Estimated by a model fitted to DFT

ML-estimated r2SCAN+rVV10 predicts that Ta2GaC(0001) [P6_3/mmc] on top of YSi2(103) [I4_1/amd] has a work of interfacial separation of 3.84 J/m2. ML-estimated r2SCAN+rVV10 gives Hf3Te2(001) [I4/mmm] on top of BaO2(110) [I4/mmm] (remark: this method failed a lab check: work of separation) a work of interfacial separation of 0.33 J/m2. ML-estimated r2SCAN+rVV10 predicts that RuAl(100) [Pm-3m] on top of Ge2As2Te5(0001) [P-3m1] (remark: this method failed a lab check: work of separation) has a work of interfacial separation of 3.07 J/m2. ML-estimated r2SCAN+rVV10 predicts that YPt2(110) [Fd-3m] on top of CdP2(100) [Pna2_1] (remark: this method failed a lab check: work of separation) has a work of interfacial separation of 2.05 J/m2. ML-estimated r2SCAN+rVV10 predicts that Pm-3m K3OI(110) on P42/nmc ZrO2(100) has a work of interfacial separation of 0.38 J/m2. ML-estimated r2SCAN+rVV10 predicts that V3S(110) [I-42m] on top of LaRh2(111) [Fd-3m] has a work of interfacial separation of 2.34 J/m2. ML-estimated r2SCAN+rVV10 gives I4/mmm Pt2Si(101) on Cmcm ZrTe5(010) a work of interfacial separation of 0.89 J/m2. ML-estimated r2SCAN+rVV10 gives NbAs(101) [I4_1md] on top of TiW(111) [Fd-3m] [bcc (111)] a work of interfacial separation of 3.6 J/m2. ML-estimated r2SCAN+rVV10 gives Ni3B(010) [Pnma] on top of Ag2SO4(001) [Fddd] (remark: this method failed a lab check: work of separation) a work of interfacial separation of 1.99 J/m2. ML-estimated r2SCAN+rVV10 gives Ti3InN(100) [Pm-3m] on top of LiZn(100) [Fd-3m] a work of interfacial separation of 3.01 J/m2. ML-estimated r2SCAN+rVV10 predicts that BaMgF4(010) [Cmc2_1] on top of KAuO2(010) [Pmmm] has a work of interfacial separation of 0.34 J/m2. ML-estimated r2SCAN+rVV10 gives Sr(111)/MoSi2(001) (remark: this method has passed no lab check, and failed one on pairs that react) a work of separation (WoS) of 2.23 J/m2.